Estimated by a model fitted to DFT

Within ML-predicted r2SCAN, cobalt migration by the interstitial mechanism in TiO2 [P42/mnm] (rutile, charge +1) is found to have an activation energy for migration of 0.72 eV. Within estimated r2SCAN, N-site Cl with an adjacent N vacancy in charge state +1 in BN (zinc-blende) is found to have an activation energy for migration of 7.44 eV. Br substituting Si and migrating via a Si vacancy [-1] in Si [Fd-3m] (diamond-cubic) was studied in surrogate r2SCAN, where its kinetic barrier to long-range diffusion equals 1.86 eV. Interstitially diffusing Fe in charge state +2 in SnO2 (rutile) was studied in ML-estimated r2SCAN, where its migration energy equals 0.69 eV.